Machine-learning estimates, not calculations

| Compound | Space group | System | Method | Remark | Result |
|---|---|---|---|---|---|
| SiC | F-43m | migration of the O_C–V_C pair, 3C, 2- charge state | ML-r2SCAN meta-GGA | - | migration barrier 4.2 eV |
| β-Ga₂O₃ | C2/m | nearest-neighbor Ca_Ga–La_Ga pair | ML-HSE06 hybrid DFT | - | pairing energy (neutral pair from neutral constituents, positive = bound) 0.3 eV |
| zincblende ZnS | - | nearest-neighbor F_S–Na_Zn pair | surrogate HSE06 hybrid DFT | - | pairing energy ((F_S-Na_Zn) (q = -2) from F_S (q = -1) + Na_Zn (q = -1), positive = bound) 0.59 eV |
| diamond (C) | - | nearest-neighbor Al_C–Clᵢ pair | ML-HSE06 hybrid DFT | - | pairing energy ((Al_C-Clᵢ) (q = 0) from Al_C (q = -1) + Clᵢ (q = +1), positive = bound) 2.12 eV |
| SiO₂ | P3₂21 | migration of the Br_O–V_O pair, α-quartz, 3+ charge state | ML-HSE06 hybrid DFT | - | migration barrier 3.68 eV |
| rutile SnO2 | P42/mnm | interstitial H next to interstitial Mn | ML-HSE06 hybrid DFT | - | pairing energy ((Hᵢ-Mnᵢ) (q = +2) from Hᵢ (q = +1) + Mnᵢ (q = +1), positive = bound) 0.02 eV |
| Y2O3 | Ia-3 | S migration by the vacancy mechanism, bixbyite, on O's site, paired with a vacancy of O, charge -2 | ML-predicted HSE06 hybrid DFT | - | migration barrier 3.17 eV |
| Cu2O | Pn-3m | I on O's site next to Re on Cu's site | estimated HSE06 hybrid DFT | shallow levels aren't counted | donor level (+/0) above Ev 1.34 eV |
| diamond cubic Si | Fd-3m | nearest-neighbor As_Si–Coᵢ pair | surrogate HSE06 hybrid DFT | shallow levels aren't counted | double donor level (2+/+) above Ev 0.66 eV |
| monoclinic ZrO₂ | - | nearest-neighbor Be_Zr–Fe_Zr pair | ML-HSE06 hybrid DFT | - | pairing energy ((Be_Zr-Fe_Zr) (q = -3) from Be_Zr (q = -2) + Fe_Zr (q = -1), positive = bound) -0.13 eV |
| ZrSiO₄ | I4₁/amd | nearest-neighbor Zn_Zr–V_Zr pair | ML-HSE06 hybrid DFT | - | pairing energy ((Zn_Zr-V_Zr) (q = +1) from Zn_Zr (q = 0) + V_Zr (q = +1), positive = bound) 0.91 eV |
| diamond-cubic Ge | - | nearest-neighbor Cᵢ–Cᵢ pair | ML-HSE06 hybrid DFT | - | pairing energy ((Cᵢ-Cᵢ) (q = 0) from Cᵢ (q = 0) + Cᵢ (q = 0), positive = bound) 2.57 eV |
| o-HfO₂ | Pca2₁ | nearest-neighbor Ba_Hf–Ta_Hf pair | estimated HSE06 hybrid DFT | shallow levels aren't counted | transition level (6-/7-) below Ec 0.14 eV |
| cubic In₂O₃ | - | nearest-neighbor Be_In–Sc_In pair | ML-predicted HSE06 hybrid DFT | shallow levels aren't counted | acceptor level (0/-) below Ec 1.36 eV |
| alpha-GaN | - | nearest-neighbor Cu_Ga–In_Ga pair | surrogate HSE06 hybrid DFT | - | pairing energy (n-type limit, EF = Ec, positive = bound) -0.01 eV |
| HfZrO4 | Pc | B on Zr's site next to a vacancy of Zr, an ordered alloy | surrogate HSE06 hybrid DFT | shallow levels aren't counted | transition level (3-/5-) above Ev 2.15 eV |